Sr2Mg6Ga3 in P-62m, No. 189
functional: ML-DFT-r2SCAN
elastic constant (C33): 63 GPa

CaTa2NbAl2Rh in P4/mmm, No. 123
functional: ML-DFT-r2SCAN
states at Fermi level with spin-orbit coupling: 0.554 per eV per atom

TaRuIrPt in Pmmm, No. 47
functional: ML-DFT-r2SCAN
reflectance (450 nm): 62.2 %

Sc2Mn18Al3In in Pmma, No. 51
functional: ML-DFT-r2SCAN
interband ε2 (2 eV): 19.4

Zr2CdAs in Amm2, No. 38
functional: ML-DFT-r2SCAN
interband ε2 (5 eV): 10.3

Ti5Ge3N in P6_3/mcm, No. 193
functional: ML-DFT-r2SCAN
resistivity times mean free path: 21.7 ×10⁻¹⁶ Ω m²

Sr6CuW2O12 in C2/m, No. 12, at 300 K
functional: ML-DFT-r2SCAN
lattice thermal conductivity in 100 nm grains: 1.54 W/(m K)

PdGe in Pnma
functional: ML-DFT-r2SCAN
widest phonon gap: 0 cm-1